Surrogate-model predictions

compound  space group  system  functional  migration barrier [eV]
AlAs (aluminum arsenide)  F-43m  interstitial Ta diffusion, zinc-blende, +1 charge state  estimated HSE06  1.67
Cu2O  Pn-3m  Sn migration by the interstitial mechanism, cuprite, charge +4  ML-estimated r²SCAN  1.09